Estimated by a model fitted to DFT

[surrogate HSE06] 4H-SiC (space group P63mc), C monovacancy paired with a single In atom replacing Si at nearest-neighbour distance (remark: shallow levels aren't counted): +1/0 level, VBM-referenced = 1.86 eV
[ML-HSE06] anatase TiO2, H interstitial as a nearest neighbour of B on the Ti sublattice (remark: shallow levels aren't counted): ε(+1/0) referenced to the valence band edge = 0.78 eV
[ML-HSE06] α-Al2O3, single O vacancy next to the Br-on-O substitution (remark: shallow levels aren't counted): -1/-2 thermodynamic level (from VBM) = 7.95 eV
[ML-HSE06] monoclinic HfO2, As in place of one Hf atom paired with a vacancy on the Hf site (remark: shallow levels aren't counted): -3/-5 ionization level above the VBM = 4.21 eV
[estimated HSE06] monoclinic ZrO2, C at an O site paired with Li replacing a Zr atom (remark: shallow levels aren't counted): energy of the -1/-2 transition above the valence band top = 3.97 eV
[estimated HSE06] cubic BAs (space group F-43m), interstitial Cu paired with W on the B sublattice at nearest-neighbour distance (remark: shallow levels aren't counted): transition level for +2/+1 relative to the VBM = 0.87 eV
[surrogate HSE06] wurtzite GaN, O interstitial adjacent to Sn on the Ga sublattice (remark: shallow levels aren't counted): +1/-1 thermodynamic level (from VBM) = 2.06 eV
[estimated HSE06] alpha-quartz SiO2, nearest-neighbour pair of a single Li interstitial and the Na_Si substitutional defect (remark: shallow levels aren't counted): transition level above valence band (-1/-2) = 3.69 eV
[ML-estimated HSE06] rhombohedral LaAlO3, interstitial C adjacent to substitutional Si on the La site (remark: shallow levels aren't counted): transition level above valence band (+2/+1) = 2.89 eV
[estimated HSE06] HfZrO4 (space group Pc), H at an interstitial site in the first coordination shell of interstitial C, an ordered alloy (remark: shallow levels aren't counted): E(-1/-3) − E_VBM = 4.44 eV
[surrogate HSE06] β-Ga2O3 (space group C2/m), single Nb atom replacing Ga next to P at a site normally held by Ga (remark: shallow levels aren't counted): (+2/+1) level measured from the valence band maximum = 3.51 eV
[ML-predicted HSE06] zinc-blende GaAs, Cu at a Ga site paired with substitutional Ti on the Ga sublattice (remark: shallow levels aren't counted): energy of the -1/-2 transition above the valence band top = 1.24 eV
[estimated HSE06] rutile GeO2, S on the O site paired with Si replacing a Ge atom (remark: shallow levels aren't counted): location of ε(+2/0) above the valence band edge = 0.95 eV
[ML-HSE06] bixbyite In2O3 (space group Ia-3), Ga on the In site paired with an extra, interstitial C atom (remark: shallow levels aren't counted): transition level for +4/+2 relative to the VBM = 1.79 eV
[estimated HSE06 hybrid DFT] diamond cubic Si, pair made of a Si vacancy and a vanadium interstitial (remark: shallow levels aren't counted): donor level (0/1+) above Ev = 0.35 eV
[ML-HSE06] sinoite (disilicon dinitride oxide), complex formed by a boron substitutional on silicon and vanadium at an interstitial site (remark: shallow levels aren't counted): transition level above valence band (+2/+1) = 1.39 eV